# Approximate values from a learned model for real and hypothetical materials

When the sodium chloride (100)/yttrium arsenide (10-10) [P6_3mc] heterointerface is calculated with ML-r²SCAN+rVV10 with HSE06 band edges, the band offset VBM(NaCl) − VBM(YAs) is -4.48 eV.

When ordered Zn0.5Cd0.5S(120) surface in Pna2_1 is calculated with ML-r²SCAN+rVV10, the ionisation energy is 6.24 eV.